# Output of a DFT surrogate for materials that may not exist (not first-principles results)

Compound	Space group	Functional	Result
BeHgCd2Se4 (beryllium mercury cadmium selenide)	No. 121	ML-r²SCAN+rVV10	predicted SOC-corrected band gap 0.99 eV
Ag6In5Ga	Immm	ML-r2SCAN	fraction of incident sunlight absorbed by an opaque specimen 16.3 %
C10H16RuO10	P-1	ML-r²SCAN+U+rVV10	Curie-Weiss temperature θCW -8 K
SrLa4N5	Immm	ML-r2SCAN	vF,rms 2.11 ×10⁵ m/s